Output of a DFT surrogate for materials that may not exist (not calculations)

ML-DFT-r2SCAN run on Pt₃Ir on top of amorphous HfSiO₄, with 7 O/nm² at the interface (remark: a learned potential made the glass; this method failed a lab check) finished: effective work function (EWF) = 6.5 eV
ML-DFT-r2SCAN run on crystalline Lu₃W on top of amorphous ZrO₂, with 4.5 O/nm² at the interface (remark: a learned potential made the glass; this method failed a lab check) finished: effective work function (EWF) = 3.5 eV
ML-DFT-r2SCAN run on W₃Pt on top of amorphous Al₂O₃ (remark: a learned potential made the glass; this method failed a lab check) finished: effective work function (EWF) = 4.4 eV
ML-DFT-r2SCAN run on largely disordered Al₃Ru on top of amorphous HfO₂, with 4.5 O/nm² at the interface (remark: a learned potential made the glass; this method failed a lab check) finished: effective work function (EWF) = 3.6 eV
ML-DFT-r2SCAN run on Au₃Ag on top of amorphous ZrO₂ (remark: a learned potential made the glass; this method failed a lab check) finished: effective work function (EWF) = 4.5 eV
ML-DFT-r2SCAN run on crystalline Lu3MnC4 on amorphous ZrO2 (remark: a learned potential made the glass; this method failed a lab check) finished: effective work function (EWF) = 3.7 eV
ML-DFT-r2SCAN run on crystalline MoVN₂ on top of amorphous Al₂O₃, with 2 O/nm² at the interface (remark: a learned potential made the glass; this method failed a lab check) finished: effective work function (EWF) = 4.6 eV
ML-DFT-r2SCAN run on Cr₃Pt on top of amorphous Al₂O₃, with 7 O/nm² at the interface (remark: a learned potential made the glass; this method failed a lab check) finished: effective work function (EWF) = 5.4 eV
ML-DFT-r2SCAN run on crystalline YZrN₂ on top of amorphous ZrO₂ (remark: a learned potential made the glass; this method failed a lab check) finished: effective work function (EWF) = 3.4 eV
ML-DFT-r2SCAN run on Zr₃Sr on top of amorphous ZrO₂ (remark: a learned potential made the glass; this method failed a lab check) finished: effective work function (EWF) = 3.5 eV
ML-DFT-r2SCAN run on La₃Ti on top of amorphous HfO₂, with 4.5 O/nm² at the interface (remark: a learned potential made the glass; this method failed a lab check) finished: effective work function (EWF) = 3.3 eV
ML-DFT-r2SCAN run on W₃Ta on top of amorphous HfO₂, with 7 O/nm² at the interface (remark: a learned potential made the glass; this method failed a lab check) finished: effective work function (EWF) = 4.1 eV
ML-DFT-r2SCAN run on Mg₃Be on top of amorphous Al₂O₃, with 4.5 O/nm² at the interface (remark: a learned potential made the glass; this method failed a lab check) finished: effective work function (EWF) = 3.3 eV
ML-DFT-r2SCAN run on crystalline V₃HfC₄ on top of amorphous ZrO₂, with 7 O/nm² at the interface (remark: a learned potential made the glass; this method failed a lab check) finished: effective work function (EWF) = 3.9 eV
ML-DFT-r2SCAN run on MgCd on top of amorphous HfSiO₄ (remark: a learned potential made the glass; this method failed a lab check) finished: effective work function (EWF) = 3.7 eV
ML-DFT-r2SCAN run on crystalline NbZrN2 on amorphous Al2O3 (remark: a learned potential made the glass; this method failed a lab check) finished: effective work function (EWF) = 4.1 eV
ML-DFT-r2SCAN run on V₃Ir on top of amorphous Al₂O₃ (remark: a learned potential made the glass; this method failed a lab check) finished: effective work function (EWF) = 4.1 eV
ML-DFT-r2SCAN run on crystalline NbAlN2 on amorphous ZrO2 (remark: a learned potential made the glass; this method failed a lab check) finished: effective work function (EWF) = 3.8 eV
ML-DFT-r2SCAN run on MgBe on amorphous HfO2 (remark: a learned potential made the glass; this method failed a lab check) finished: effective work function (EWF) = 3.3 eV
ML-DFT-r2SCAN run on GaZr on top of amorphous SiO₂ (remark: a learned potential made the glass; this method failed a lab check) finished: effective work function (EWF) = 4.0 eV
ML-DFT-r2SCAN run on crystalline W₃Al on top of amorphous Al₂O₃ (remark: a learned potential made the glass; this method failed a lab check) finished: effective work function (EWF) = 4.2 eV
ML-DFT-r2SCAN run on Nb3Mo on amorphous HfO2 with 7 O/nm² between them (remark: a learned potential made the glass; this method failed a lab check) finished: effective work function (EWF) = 4.2 eV
ML-DFT-r2SCAN run on crystalline PtN on amorphous HfO2 with 2 O/nm² between them (remark: a learned potential made the glass; this method failed a lab check) finished: effective work function (EWF) = 5.2 eV
ML-DFT-r2SCAN run on Ni₃La on top of amorphous ZrO₂, with 4.5 O/nm² at the interface (remark: a learned potential made the glass; this method failed a lab check) finished: effective work function (EWF) = 3.8 eV
ML-DFT-r2SCAN run on Cr₃Hf on top of amorphous ZrO₂ (remark: a learned potential made the glass; this method failed a lab check) finished: effective work function (EWF) = 3.9 eV
ML-DFT-r2SCAN run on W₃In on top of amorphous ZrO₂ (remark: a learned potential made the glass; this method failed a lab check) finished: effective work function (EWF) = 4.1 eV
ML-DFT-r2SCAN run on Mg₃Au on top of amorphous HfO₂, with 2 O/nm² at the interface (remark: a learned potential made the glass; this method failed a lab check) finished: effective work function (EWF) = 3.5 eV
ML-DFT-r2SCAN run on AlLa on amorphous Al2O3 (remark: a learned potential made the glass; this method failed a lab check) finished: effective work function (EWF) = 3.4 eV
ML-DFT-r2SCAN run on Hf₃Ti on top of amorphous SiO₂ (remark: a learned potential made the glass; this method failed a lab check) finished: effective work function (EWF) = 3.7 eV
ML-DFT-r2SCAN run on Ru3Pt on amorphous ZrO2 with 7 O/nm² between them (remark: a learned potential made the glass; this method failed a lab check) finished: effective work function (EWF) = 5.7 eV
ML-DFT-r2SCAN run on La₃Ru on top of amorphous HfO₂ (remark: a learned potential made the glass; this method failed a lab check) finished: effective work function (EWF) = 3.3 eV
ML-DFT-r2SCAN run on CdTi on top of amorphous HfO₂ (remark: a learned potential made the glass; this method failed a lab check) finished: effective work function (EWF) = 3.6 eV